Estimates, from a fitted model

ML-estimated volume per atom [Å³]
Hf₄Fe₂N (Fd-3m) 15.8
ZnB₂H₈ 10.4
AgMnTe₆Se₁₆O₆F₃₀ 18.8
GeVP 14.3
Sc2InB6 10.2
BaSr₂DyO₅ 17.0
Rb₃NdGe₂O₇ 17.9
SrSb₂Se₄ 28
VAl₂₂ 17.0
CsCoNaC₄N₄ 19.0
Sm₃Si₂Ru₂ 21
CeSn₆Rh₄ 20
C₁₀H₅IIn₂N₂ 14.3
Cd2CrH5C6ClO4 13.0
Sr3ErMn2O9 (Cmc21) 12.8
YCo 20
KScS₂O₈ (P-1) 14.0
H₁₀HgC₄Se₂N₂I₂ 15.1
MgH₅BrC₇O₅ 11.4
Sr₃NbGe₂B₃O₁₄ 12.4
Dy3Ni13B2 12.7
GdZnSbO (R-3m) 20
NaMnH₄Cl₃O₂ 14.9
Na₂TeMo₂O₉ 14.0